Q: What does ML-DFT (r2SCAN) give for tetragonal CaRh5Sc4 (P4/mmm, No. 123)?
A: The σ_abs/V for a small spherical nanoparticle in water at λ = 700–1350 nm is 5.4 μm²/μm³.

Task: estimate the ML-DFT (r2SCAN) result for Fe4CoPdSi2 (P-4m2).
Answer: ρ0λ along the best axis 11 ×10⁻¹⁶ Ω m²

Task: estimate the ML-r²SCAN+rVV10 result for Ge4H6CuN8 (P21/c).
Answer: density-of-states mass md* for holes 8 m_0

Task: estimate the ML-r²SCAN + SOC result for triclinic Ca2GeIrPSe5 (P-1, No. 2).
Answer: SOC-induced valence-band spin splitting 0.0 meV

Q: What does ML-DFT (r2SCAN) give for triclinic AlBa2Ge2Mg4Si3Ta8 (P-1, No. 2)?
A: The reflectance at the dip is 45 %.

Task: estimate the ML-DFT (r2SCAN) result for hexagonal C3In3Y (P6_3/mmc, No. 194).
Answer: electronic polarizability αe 20 Å³ per formula unit

Q: What does ML-DFT (r2SCAN) give for hexagonal C2GaSbTa4 (P-6m2, No. 187)?
A: The N(EF) with SOC is 0.35 per eV per atom.

Task: estimate the ML-DFT (r2SCAN) result for orthorhombic La6PtZn2 (Amm2, No. 38).
Answer: minimum unscreened plasma energy over polarizations 1.9 eV